Estimates, from a fitted model

Columns: ML-estimated polycrystalline shear modulus [GPa]; ML-estimated volume per atom [Å³]; ML-estimated Young's modulus [gigapascals]; ML-estimated bulk modulus [GPa]; ML-estimated hardness [GPa]
CsLaO2: 34.0 21 90 67 3.7
CoMoP2: 121 13.0 310 200 9
Fe2.925Ca0.081Cu0.0055Mg0.0635Al1.9Si3O12: 94 9.6 230 180 14
Cd2Ge: 25.9 23 66 59 2.1
Al3Si: 32.2 16.9 90 79 2.4
Y6NbCr3CoO22: 49.4 13.0 130 130 6.9
MnV2F12: 12.0 13.8 30 18 2.5
Sm3NbO7: 74 13.9 180 130 8.0
Fe4F11: 34.0 13.1 69 18 2.9
Sr4GaTaO8 [Cmmm]: 64 13.9 160 130 8
EuCu: 15.0 27 38 31 1.0
Ca2TiGeO6: 106 10.7 270 180 11
AgTl(SO4)2: 18.4 13.4 48 48 2.4
Hg2O2Te [I4/mmm]: 16.4 20 43 47 1.5
Ir2B3: 108 9.8 270 310 15
ZrN0.2475C0.7425: 178 12.8 420 230 27
Zr0.94Sc0.06MoFe: 55 16.2 150 170 8
Ir7O3 [P6322]: 108 12.6 270 300 9
Al0.8Ni0.5Co5.82W0.88 [Pm-3m]: 103 11.5 270 210 4.9
CaFe(SeO3)2: 26.8 14.0 69 52 3.5
Mn2SnC: 56 13.2 140 120 3.2
SiNi2S4: 40.5 16.5 100 90 4.3
FeH2: 71 6.2 180 120 4.2
Sr0.01Ca0.99CO3: 34.2 11.8 80 70 2.6